HgIn₄As₄Se in No. 160, oxygen at the arsenic position (OAs) by ML-HSE06 (remark: further charges may be stable) -> E(+/0) - E_VBM 0.29 eV
Rh, Ge at infinite dilution by ML-r2SCAN -> heat of solution with respect to the pure elemental solute -0.80 eV
RaCa₂As₂ in No. 164, arsenic antisite on the calcium site (AsCa), in the growth that favours it most by ML-r2SCAN+rVV10 with HSE06 band edges (remark: further charges may be stable) -> formation energy (EF = Eg/2) 2.07 eV
Sc₄TaC₃SBr in No. 160 by ML-r2SCAN -> plasma energy ħω_p (r2SCAN) 2.49 eV
Na₂Mg₃P₄ in No. 14, at 300 K by ML-r2SCAN -> lattice thermal conductivity without isotope scattering 2.29 W m-1 K-1
KNbO3/PbTiO3 on KTaO3(001) by an ML model of a dielectric-dependent hybrid+SOC (remark: this method failed a lab check) -> valence-band offset (KNbO₃ minus PbTiO₃) -0.99 eV
BaP₂O₆ in No. 9, barium self-interstitial (Baᵢ), in the growth that favours it most by ML-r2SCAN with HSE06 band edges (remark: further charges may be stable) -> formation energy (EF = Eg/2) 3.68 eV
Mg₃Ga₂Bi₃Ru₄ in No. 123 by ML-r2SCAN, quasi-harmonic to first order -> r2SCAN-calculated average linear thermal expansivity at T = 300 K 13.2 ppm/°C
amorphous ZnGeHfOx (Zn:Ge:Hf = 76:14:10) by ML-r2SCAN+rVV10 (remark: a learned potential made the glass) -> ΔE_form -1.89 eV/atom
In4SnSe2S6 in Pmma by ML-HSE06 -> estimated band gap 1.25 eV
hexagonal NbN(101̄0) deposited on TiO₂(101) (I4₁/amd) by ML-r2SCAN+rVV10 with HSE06 band edges (remark: this method failed a lab check) -> n-type Schottky barrier 0.56 eV
NbSiP in No. 129, (100) surface by ML-r2SCAN -> work function φ 4.57 eV